Surrogate-model predictions for materials that may not exist (not first-principles results):

We ran ML-r2SCAN+rVV10 with HSE06 band edges on HfS$_{2}$ monolayer in contact with Ga(010) (remark: this method failed a lab check) and found that its electron barrier is 0.30 eV. We ran ML-DFT (r2SCAN) on rhombohedral CaPt$_{7}$Sn$_{2}$ (R3c) and found that its predicted band gap is 0.00 eV. We ran ML-DFT (r2SCAN) on tetragonal Mg$_{2}$AgIn (P4/mmm) and found that its shear modulus is 18.4 GPa. We ran ML-DFT (r2SCAN) on an AuLa electrode on amorphous HfSiO$_{4}$ (remark: a learned potential made the glass; this method failed a lab check) and found that its effective work function is 3.76 eV.